Estimates for ideal, clean interfaces

{"formula": "L-Mg₂NF (001) deposited on rhombohedral KSmS₂ (10-14)", "xc": "ML-estimated r²SCAN+rVV10", "work of separation (WoS) [J m-2]": 0.98}
{"formula": "hexagonal ScTe (10-10) deposited on trigonal La₂O₂S (0001)", "xc": "ML-estimated r²SCAN+rVV10", "remark": "this method failed a lab check: work of separation", "work of separation (WoS) [J m-2]": 0.67}
{"formula": "orthorhombic RuB₂ (001) deposited on rhombohedral Y₂C (0001)", "xc": "ML-estimated r²SCAN+rVV10", "work of separation (WoS) [J m-2]": 3.13}
{"formula": "rhombohedral HgIn (11-20) deposited on tetragonal PdHg (101)", "xc": "ML-estimated r²SCAN+rVV10", "work of separation (WoS) [J m-2]": 1.62}
{"formula": "monoclinic CuAl (001) deposited on cubic Ge (100)", "xc": "ML-estimated r²SCAN+rVV10", "remark": "this method failed a lab check: work of separation", "work of separation (WoS) [J m-2]": 2.49}
{"formula": "cubic Co₂MnSi (110) deposited on cubic Cu₃VS₄ (110)", "xc": "ML-estimated r²SCAN+rVV10", "remark": "this method failed a lab check: work of separation", "work of separation (WoS) [J m-2]": 1.6}
{"formula": "cubic SrMg (111) deposited on orthorhombic OsP₂ (001)", "xc": "ML-estimated r²SCAN+rVV10", "remark": "this method failed a lab check: work of separation", "work of separation (WoS) [J m-2]": 2.82}
{"formula": "Pm-3m TmTl(100) on Fd-3m ZrW2(100)", "xc": "ML-estimated r²SCAN+rVV10", "work of separation (WoS) [J m-2]": 3.63}
{"formula": "Zr(0001) on NiGe(210) (MnP structure)", "xc": "ML-estimated r²SCAN+rVV10", "remark": "this method has passed no lab check, and failed one on pairs that react", "interfacial cleavage energy [J m-2]": 3.43}
{"formula": "rhombohedral Bi₃Se₄ (0001) deposited on cubic RhSi (111)", "xc": "ML-estimated r²SCAN+rVV10", "work of separation (WoS) [J m-2]": 1.76}
{"formula": "cubic TiC (100) deposited on tetragonal MnGa (001)", "xc": "ML-estimated r²SCAN+rVV10", "work of separation (WoS) [J m-2]": 3.14}
{"formula": "hexagonal SrPd₅ (0001) deposited on tetragonal ThOS (001)", "xc": "ML-estimated r²SCAN+rVV10", "remark": "this method failed a lab check: work of separation", "work of separation (WoS) [J m-2]": 1.8}
{"formula": "rhombohedral Pt₃Te₄ (0001) deposited on C15 YPt₂ (111)", "xc": "ML-estimated r²SCAN+rVV10", "work of separation (WoS) [J m-2]": 1.94}
{"formula": "Fm-3m NbN(100) on Fm-3m CoSi2(110)", "xc": "ML-estimated r²SCAN+rVV10", "work of separation (WoS) [J m-2]": 2.38}
{"formula": "rhombohedral Ni₃Se₂ (01-12) deposited on orthorhombic Cr₃C₂ (001)", "xc": "ML-estimated r²SCAN+rVV10", "work of separation (WoS) [J m-2]": 2.65}
{"formula": "C15 HfMo₂ (111) deposited on monoclinic CuNbO₃ (110)", "xc": "ML-estimated r²SCAN+rVV10", "remark": "this method failed a lab check: work of separation", "work of separation (WoS) [J m-2]": 3.13}
{"formula": "F-43m CuBr(110) on I4/mmm K2HgO2(001)", "xc": "ML-estimated r²SCAN+rVV10", "work of separation (WoS) [J m-2]": 0.25}
{"formula": "tetragonal Ta₂B (211) deposited on rock-salt MgO (100)", "xc": "ML-estimated r²SCAN+rVV10", "remark": "this method failed a lab check: work of separation", "work of separation (WoS) [J m-2]": 0.93}
{"formula": "hexagonal Pm (0001) deposited on rhombohedral Bi₃Se₄ (0001)", "xc": "ML-estimated r²SCAN+rVV10", "work of separation (WoS) [J m-2]": 2.53}
{"formula": "P4/nmm ZrS(001) on P63/mmc Re(0001)", "xc": "ML-estimated r²SCAN+rVV10", "work of separation (WoS) [J m-2]": 2.23}
{"formula": "TiSi₂ (001) (Cmcm) deposited on cubic CdF₂ (111)", "xc": "ML-estimated r²SCAN+rVV10", "remark": "this method failed a lab check: work of separation", "work of separation (WoS) [J m-2]": 1.04}
{"formula": "orthorhombic YSi (111) deposited on trigonal ThCu₂P₂ (0001)", "xc": "ML-estimated r²SCAN+rVV10", "remark": "this method failed a lab check: work of separation", "work of separation (WoS) [J m-2]": 1.71}
{"formula": "hexagonal NbAu₂ (10-10) deposited on rhombohedral PdCoO₂ (0001)", "xc": "ML-estimated r²SCAN+rVV10", "work of separation (WoS) [J m-2]": 5.5}
{"formula": "I4/mcm Ta2Si(211) on I4/mcm Fe2B(101)", "xc": "ML-estimated r²SCAN+rVV10", "work of separation (WoS) [J m-2]": 4.34}